crystal & symmetry & system & functional & energy to exchange two nearby atoms [eV] \\
\hline
NS & #225 & N/S site exchange, charge: 0 & ML-r²SCAN+rVV10 & 2.34 \\
Ge$_{3}$PSe$_{4}$ & #31 & P/Se site exchange, charge: 0 & ML-r²SCAN & 0.52 \\
Fe$_{2}$SnZr & #119 & Sn/Zr site exchange, charge: 0 & ML-r²SCAN & 1.48 \\
C$_{10}$H$_{12}$Cl$_{2}$FBr$_{4}$O$_{2}$ & #2 & Br/O site exchange, charge: 0 & ML-r²SCAN+rVV10 & 2.66 \\